K3PaSe4 (Cmmm) by ML-r²SCAN+rVV10 → mean electron mass 9.7 m_e
Fr4Re6(YN)4Se9 (P-1) by ML-r²SCAN+rVV10 → mean electron mass 3.5 m_e
Rb4As2P2PdPt (Cmcm) by ML-r²SCAN+rVV10 → mean electron mass 0.84 m_e
CsWF6 (P-1) by ML-r²SCAN+U → mean electron mass 22.8 m_e
CuTa2F12 (P6_3mc) by ML-r²SCAN+U → mean electron mass 27.0 m_e
KAuC2 (P4/mmm) by ML-r2SCAN → mean electron mass 0.37 m_e
Si6GeTe3S7 (P-1) by ML-r²SCAN+rVV10 → mean electron mass 1.00 m_e
Na5LaW4O16 (I41/a) by ML-r2SCAN → mean electron mass 6.6 m_e
BaSrNi2O6 (P3c1) by ML-r²SCAN+U → mean electron mass 3.0 m_e
TaTl4Ni4HO16 (R-3) by ML-r²SCAN+U+rVV10 → mean electron mass 0.66 m_e
C16H14N2O3 (P-1) by ML-r²SCAN+rVV10 → mean electron mass 7.3 m_e
Rb3Hg2NiF9 (P41212) by ML-r2SCAN → mean electron mass 0.53 m_e
Na6Mg3Ga2F18 (P2_1/m) by ML-r2SCAN → mean electron mass 0.62 m_e
B2NiIrO6 (P2_1) by ML-r²SCAN+U → mean electron mass 10.3 m_e
KRb6NaI6Br2 (C2/m) by ML-r²SCAN+rVV10 → mean electron mass 0.37 m_e
Ti3Sn9Ge8O40 (Cmm2) by ML-r2SCAN → mean electron mass 1.68 m_e